| Crystal | Space group | Case | Functional | Lattice thermal conductivity in 100 nm grains [W/(m K)] |
|---|---|---|---|---|
| LuTa2Se3Br2ClO9 | Fmm2 | at 300 K | ML-DFT-r2SCAN | 1.11 |
| K5Pr4Si4O16F | I-4, no. 82 | at T = 300 K | ML-DFT-r2SCAN | 1.73 |
| Ba2Ca2BeNiAs4 | C2/c | at 300 K | ML-DFT-r2SCAN | 1.48 |
| In3AsS3 | Cm, no. 8 | at T = 300 K | ML-r²SCAN+rVV10 | 1.77 |